Q: What does ML-PBEsol+U give for orthorhombic CuMnPdO4 in Imma?
A: The static dielectric constant ε_0 is 22.3.

Q: What does ML-HSE06 with spin–orbit coupling give for the junction between InxGa1−xP (x = 0.25) and In0.125Ga0.875As0.5P0.5, strained to GaAs (001) (remark: this method failed a lab check)?
A: The electron barrier from In0.25Ga0.75P into In0.125Ga0.875As0.5P0.5 is -0.10 eV.

Task: estimate the ML model of the study of a defect (r²SCAN, against HSE06's band edges) result for interstitial Fe in GeSi3 in P-4m2 (remark: further charges may be stable).
Answer: defect formation energy (DFE) with E_F at the center of the band gap, under defect-favoring growth conditions 2.60 eV

Task: estimate the ML-r²SCAN+rVV10 with HSE06 band edges result for Sn(101)/GaSe monolayer (remark: this method failed a lab check).
Answer: barrier height Φ_Bn 0.83 eV

Q: What does ML-r2SCAN give for tetragonal Ru3CuSi2 in P4/mmm?
A: The bulk modulus is 258 GPa.

Q: What does ML-r2SCAN give for glassy aluminum lanthanum hafnium oxynitride (Al0.61La0.28Hf0.11O1.27N0.19) (remark: a learned potential made the glass)?
A: The total dielectric constant (electronic + ionic) is 15.0.

Q: What does ML-r²SCAN+rVV10 with HSE06 band edges give for the Sn(100)–ZrO2-terminated cubic perovskite-structured BaZrO3(001) interface?
A: The barrier height Φ_Bn is 1.46 eV.

Task: estimate the ML-r²SCAN+rVV10 result for trigonal Cu3P2S8 in P-3m1.
Answer: shear modulus μ 12.4 GPa